Machine-learning estimates, not calculations

compound	method	remark	work of separation [J/m²]
Pmmn Cu3Sn(100) on Fm-3m NiSi2(110)	ML-estimated r2SCAN+rVV10	-	2.04
cubic TaN(100)/CaSe(100) stack	ML-estimated r2SCAN+rVV10	this method failed a lab check: work of separation	0.73